Neural-network predictions (not first-principles results):

monoclinic Li6MgPd3Au9 in Cm, #8 was studied in ML-r2SCAN+rVV10, where its volume equals 15 Å³/atom.